Neural-network predictions for materials that may not exist:

SrPdTeO6 in No. 88
functional: ML-r2SCAN meta-GGA
effective LO phonon energy ħω_LO: 46 meV

CaAl2O4 in Fd-3m
functional: ML-r2SCAN meta-GGA
effective LO phonon energy ħω_LO: 85 meV

CaBi2TiO6 in No. 146
functional: ML-r2SCAN meta-GGA
effective LO phonon energy ħω_LO: 58 meV

V3Zn7Au2O9F13 in No. 44
functional: ML-r2SCAN+rVV10 and r2SCAN
effective LO phonon energy ħω_LO: 48 meV